However they are worded, all statements below give machine-learned estimates of the named method's results, not calculations or measurements. Some random noise has been added.

Modelling the Pt(111)/La-ended X1 oxyorthosilicate-type La2SiO5(010) interface with a sheet density of 8.1e14 Ti atoms per cm² (remark: not checked against measurements) with ML-estimated r2SCAN meta-GGA, one finds that the impurity-modified work of separation is 1.2 J m-2.
In the ML-estimated HSE06 hybrid DFT description of a Cd atom occupying a Ge lattice site complexed with B in an interstitial position in zinc-blende Si$_{0.5}$Ge$_{0.5}$ (long-range-ordered alloy), the pairing energy (positive means attraction) for neutral pair from neutral constituents is 2.1 eV.
[ML-estimated HSE06 hybrid DFT] The interstitial trapping energy (energy before capture minus energy after, neutral charge states throughout) for one Ti atom in an interstitial position trapped by a vacant site bordered by two Mg in substitutional positions in Si is 1.8 eV.
Turning to a defect pair of a substitutional Ni dopant and a Ni interstitial in Si-I, the ML-estimated HSE06 hybrid DFT pairing energy for neutral pair from neutral constituents (isolated defects minus complex) amounts to 1.34 eV.
The short answer is that the ML-estimated r2SCAN+rVV10 relaxed separation work (lower of the values for leaving the impurity on the film or on the substrate) for the TiN(001)/rutile-type OsO2(110) stack with 7.5 atoms/nm² of Cl between the layers (remark: this method has passed no lab check, and failed one on pairs that react) is 1.4 J m-2.
The short answer is that the ML-estimated r2SCAN meta-GGA interfacial segregation energy for interstitial Pd where ErSi meets SiGe(001) (remark: an idealized interface) is -2.3 eV.
Turning to Ta at an interstitial site at the boundary between Si(110) and a film of Hf2Cu (relaxed from COD 1524980) (remark: an idealized interface), the ML-estimated r2SCAN meta-GGA interfacial segregation energy amounts to -2.4 eV.
According to ML-estimated r2SCAN meta-GGA, the segregation energy per dopant atom for N occupying one Ge site at the interface of ZrRh3 on Ge(110) (remark: an idealized interface) equals -1.8 eV.
